compound, space group, system, functional, remark, result
Mg6Ni7O16, I-43d, (100) surface, an ML model of the study of adsorption in HSE06+D4 (starting from r2SCAN's structures), -, ΔE_ads of S (HSE06-D4) -0.5 eV
WTeSe, P21/m, (001) surface, ML-r2SCAN+rVV10, -, specific surface energy 0.2 J/m2
Rb6La2SeS7, P-1, -, ML-r2SCAN+rVV10, -, shear modulus 14 GPa
skutterudite IrAs₃(100)/rhombohedral Ba₃Nb₂O₈(011̄2) stack, -, -, ML-r2SCAN+rVV10 with HSE06 band edges, -, ΔEv (IrAs₃ relative to Ba₃Nb₂O₈) 3.8 eV
cubic TbHg(100)/trigonal Ge₂Sb₂Te₅(0001) stack, -, -, ML-r2SCAN+rVV10 with HSE06 band edges, this method failed a lab check; 4f levels left out, electron Schottky barrier 0.0 eV
Mn3O2Cl2, C2/m, -, ML-r2SCAN+rVV10, -, hole mass 4 m0
GePTe₃, R3̄, "(0001) facet, from the bulk band edges", ML-HSE06, -, ionization potential 5.1 eV
CaTa2PdAuF18, P21, -, ML-r2SCAN+rVV10, -, hole mass 26 m0
BrCu₄Ge₂Hg₂S₆Te, P4/mmm, -, ML-GW (G₀W₀@HSE06), -, estimated electronic band gap 1.0 eV
Sr-Au-Al compound Sr₃Au₄Al₂, C2/m, "neutral aluminum vacancy defect, Al-rich", ML-r²SCAN, -, ΔEf 1.2 eV
barium vanadium selenide (Ba₂VSe₃), Fm3̄m, -, ML-r2SCAN and r2SCAN+rVV10, -, static dielectric constant κ 12
Os(101̄0)/InSe monolayer contact, -, -, ML-r2SCAN+rVV10, -, work per unit area to rigidly separate the interface 3.6 J/m2
CaMgO₇P₂, P1̄, iodine on the oxygen site, ML-r2SCAN with HSE06 band edges, further charges may be stable, (0/+) thermodynamic transition level above the valence band edge 4.5 eV
Cl₆HgTe, P3̄1c, -, ML-r2SCAN+rVV10, -, shear modulus 7 GPa
Pnma GeS(001) on C2/c LuNbO4(22-1), -, -, ML-r2SCAN+rVV10 with HSE06 band edges, -, ΔEv (GeS relative to LuNbO₄) 3.1 eV
Ga2TeSe2, I41md, "Pr on Ga's site, in the growth that favours it most", ML-r2SCAN+rVV10 with HSE06 band edges, further charges may be stable, formation energy for EF in the middle of the band gap 1.8 eV
film of trigonal CaZn₂As₂(0001) on tetragonal MoSi₂(001), -, -, ML-r2SCAN+rVV10, this method failed a lab check, ideal work of separation 1.4 J/m2
rhombohedral ClOY, -, -, ML-HSEsol, -, E_form -3.4 eV atom⁻¹
CdZnTe₂(001)/ScPt interface, -, -, ML-r²SCAN, -, interfacial energy per unit area (γ_int) 0.3 J/m2
Ir-Co compound IrCo, Pm3̄m, "Co–Ir antisite pair, charge: 0", ML-r²SCAN, -, ΔE for site exchange of a nearby atom pair 0.3 eV
BF₂O₃RbZn₂, R32, (0001) facet, ML-r²SCAN, -, ionization potential 5.5 eV
Sr2GeO4, Pnma, -, ML-r2SCAN+rVV10, -, E_form -2.8 eV atom⁻¹
Cu₆Ge₂S₈Sr, Pbcm, germanium-on-copper antisite, ML-HSE06, further charges may be stable, (−/0) thermodynamic transition level above the valence band edge 1.4 eV
junction between AlAs₀.₅P₀.₃₇₅Sb₀.₁₂₅ and Al₀.₉₃₇₅Ga₀.₀₆₂₅As₀.₆₂₅P₀.₃₇₅ on In₀.₂₅Ga₀.₇₅P(001), -, -, ML-HSE06 with spin–orbit coupling, this method failed a lab check, ΔEv (AlAs₀.₅P₀.₃₇₅Sb₀.₁₂₅ relative to Al₀.₉₃₇₅Ga₀.₀₆₂₅As₀.₆₂₅P₀.₃₇₅) 0.3 eV
junction between ZnₓCd₁₋ₓSe (x = 0.4375) and In₀.₅Ga₀.₅As₀.₈₁₂₅P₀.₀₆₂₅Sb₀.₁₂₅ on InP(001), -, -, ML-HSE06 with spin–orbit coupling, this method failed a lab check, ΔEc (In₀.₅Ga₀.₅As₀.₈₁₂₅P₀.₀₆₂₅Sb₀.₁₂₅ relative to Zn₀.₄₃₇₅Cd₀.₅₆₂₅Se) -0.2 eV
Cl₂OS₃, Cc, -, ML-r²SCAN, -, ε_elec from r2SCAN 3.5
β-AlIn0.5Ga0.5O3/β-Al0.75In0.5Ga0.75O3 on β-Ga2O3(001), -, -, an ML model of a dielectric-dependent hybrid with spin–orbit coupling, this method failed a lab check, ΔEc (β-Al₀.₇₅In₀.₅Ga₀.₇₅O₃ relative to β-AlIn₀.₅Ga₀.₅O₃) -0.1 eV
Ho-Sc-Al compound HoScAl, P6̄2m, (213̄0) facet, ML-r²SCAN, -, specific surface energy 1.4 J/m2
junction between InₓGa₁₋ₓAs (x = 0.375) and InₓGa₁₋ₓP (x = 0.625) on In₀.₂₅Ga₀.₇₅As(001), -, -, ML-HSE06 with spin–orbit coupling, this method failed a lab check, ΔEc (In₀.₆₂₅Ga₀.₃₇₅P relative to In₀.₃₇₅Ga₀.₆₂₅As) 0.4 eV
InGaAs₂(110)/Ru₂P interface, -, -, ML-r2SCAN with HSE06 band edges, this method failed a lab check, electron Schottky barrier -0.2 eV
O₃₀Rh₄Si₄Ti₉, C2/m, -, ML-r²SCAN, -, bulk modulus B 201 GPa
platinum aluminum chromium oxide (PtAlCrO₆), P4₂nm, -, ML-r²SCAN, -, bulk modulus B 250 GPa